Task: estimate the ML-vdW-DF-cx result for Ir3Ga [P63/mmc, No. 194].
Answer: formation energy -0.05 eV/atom

Q: What does ML-r2SCAN+rVV10 give for BiSr6P3 [P21/m, No. 11]?
A: The formation energy is -1.22 eV/atom.

Q: What does ML-r2SCAN+U+rVV10 give for Ba8Fe2Fr3 [C2/m, No. 12]?
A: The formation energy is 0.10 eV/atom.

Task: estimate the ML-HSE06 result for MgCrO4 [I41/a].
Answer: formation energy -1.98 eV/atom